glassy Si0.78La0.13Hf0.05Ba0.04OxNy (N/(N+O) = 0.28) by ML-r2SCAN (remark: a learned potential made the glass) => static dielectric constant ε_0 8.8
glassy ZrO2-Ta2O5 (33.3 mol% Ta2O5, balance ZrO2) by ML-r2SCAN (remark: a learned potential made the glass) => static dielectric constant ε_0 21.3
glassy B2O3/Al2O3-doped SiO2 (11.8 mol% B2O3 and 6.5 mol% Al2O3) by ML-r2SCAN (remark: a learned potential made the glass) => static dielectric constant ε_0 3.92
glassy Al2O3-HfO2-Y2O3 (37.4 mol% HfO2 and 12.2 mol% Y2O3, balance Al2O3) by ML-r2SCAN (remark: a learned potential made the glass) => static dielectric constant ε_0 12.6
glassy Te0.6Zr0.32Ti0.08O2 by ML-r2SCAN (remark: a learned potential made the glass) => static dielectric constant ε_0 19.0
glassy Si0.65Y0.21Ca0.14OxNy (N/(N+O) = 0.75) by ML-r2SCAN (remark: a learned potential made the glass) => static dielectric constant ε_0 12.2
glassy Al2O3-SiO2-ZrO2 (27.5 mol% SiO2 and 19.8 mol% ZrO2, balance Al2O3) by ML-r2SCAN (remark: a learned potential made the glass) => static dielectric constant ε_0 9.1
amorphous Ti56La32Nb12 oxide by ML-r2SCAN (remark: a learned potential made the glass) => static dielectric constant ε_0 26.8